These calculated values have been blurred a little, so none is exact

monoclinic HfO2 [P21/c], pair made of substitutional Zr on the Hf site and substitutional In on the Hf site (Zr_{Hf}–In_{Hf}) | approximate HSE | association energy (isolated defects minus complex) for n-type limit, EF = Ec: 0.3 eV